Surrogate-model predictions

compound; method; remark; result
P63/mmc Be(10-11) on P4/mmm FePt(101); ML-r2SCAN+rVV10; -; work of separation per unit area 4.4 J/m²
Zr(0001) deposited on Ta-terminated tungsten carbide-type TaN(10−12); ML-r2SCAN+rVV10; this method has passed no lab check, and failed one on pairs that react; interface separation energy 3.88 J/m²
R-3m HgIn(10-14) on P63/mmc Co(10-10); ML-r2SCAN+rVV10; -; work of separation per unit area 2.28 J/m²
CuPd(110) on Sn-ended SrSnO3(010) (orthorhombic perovskite structure); ML-r2SCAN+rVV10; this method failed a lab check: a work of adhesion's change between two substrates; interface separation energy 1.76 J/m²
Pm-3m ScPt3(111) on Fm-3m LaS(100); ML-r2SCAN+rVV10; -; work of separation per unit area 2.31 J/m²
Te(10-10) on RbSmSe2(10-14); ML-r2SCAN+rVV10; -; work of separation per unit area 0.37 J/m²
Li(110) on YbIn(111); ML-r2SCAN+rVV10; -; work of separation per unit area 1.66 J/m²
Ti2N(110) on NdSb(100); ML-r2SCAN+rVV10; -; work of separation per unit area 2.11 J/m²
Cu3Au(110) on InAs(110); ML-r2SCAN+rVV10; this method failed a lab check: work of separation; work of separation per unit area 1.5 J/m²
NbIr3(110) on NaCl(110); ML-r2SCAN+rVV10; this method failed a lab check: work of separation; work of separation per unit area 1.18 J/m²
Cmcm ZrSi(111) on Pm-3m Po(100); ML-r2SCAN+rVV10; -; work of separation per unit area 1.13 J/m²
Cr5B3(112) on AlTi4N3(0001); ML-r2SCAN+rVV10; -; work of separation per unit area 5.43 J/m²
BaSnO3(110) on YN(100); ML-r2SCAN+rVV10; -; work of separation per unit area 1.32 J/m²
Co2MnGa(100) on Sc5Ge3(10-10); ML-r2SCAN+rVV10; -; work of separation per unit area 3.78 J/m²
Fm-3m Ir2P(110) on Fm-3m Pd(111); ML-r2SCAN+rVV10; -; work of separation per unit area 3.67 J/m²
Ti3AlC(111) on WSi2(110); ML-r2SCAN+rVV10; -; work of separation per unit area 4.36 J/m²
NiAl(110) deposited on Sr-terminated SrMoO3(001); ML-r2SCAN+rVV10; this method has passed no lab check, and failed one on pairs that react; interface separation energy 1.21 J/m²
Rb2Se(110) on BeS(110); ML-r2SCAN+rVV10; -; work of separation per unit area 0.38 J/m²
Ti3O(0001) on Ni(111); ML-r2SCAN+rVV10; -; work of separation per unit area 5.63 J/m²
V(110) deposited on Mo-terminated Mo2B(001); ML-r2SCAN+rVV10; this method has passed no lab check, and failed one on pairs that react; interface separation energy 5.65 J/m²
tetragonal YSi2(001) on AlInP2(001) [zincblende (100)]; ML-r2SCAN+rVV10; this method failed a lab check: work of separation; work of separation per unit area 1.21 J/m²
Pm-3m YZn(110) on Fd-3m MgCu2(111); ML-r2SCAN+rVV10; -; work of separation per unit area 2.89 J/m²
CuPd(110) deposited on VB(101); ML-r2SCAN+rVV10; this method has passed no lab check, and failed one on pairs that react; interface separation energy 3.79 J/m²
Y(0001) deposited on zinc blende-type SiC(110); ML-r2SCAN+rVV10; this method failed its lab check; interface separation energy 3.55 J/m²
Pm-3m TiTc(110) on Fm-3m BaS(100); ML-r2SCAN+rVV10; this method failed a lab check: work of separation; work of separation per unit area 1.31 J/m²
Fm-3m HfC(100) on Pm-3m NbRh3(110); ML-r2SCAN+rVV10; -; work of separation per unit area 3.19 J/m²
NiTe2(0001) on SmRh(110); ML-r2SCAN+rVV10; -; work of separation per unit area 1.89 J/m²
Cmc21 SrBi2Ta2O9(100) on R-3m CaCN2(01-12); ML-r2SCAN+rVV10; -; work of separation per unit area 0.98 J/m²
I4/mmm NbPd3(001) on R-3m PdCoO2(01-15); ML-r2SCAN+rVV10; -; work of separation per unit area 3.99 J/m²
HfH2(101) on Sb2S3(100); ML-r2SCAN+rVV10; this method failed a lab check: work of separation; work of separation per unit area 0.81 J/m²
Fd-3m SrPd2(110) on P213 PdGa(110); ML-r2SCAN+rVV10; -; work of separation per unit area 2.8 J/m²
Ni5Ge3(100) on Ti3B4(001); ML-r2SCAN+rVV10; -; work of separation per unit area 4.49 J/m²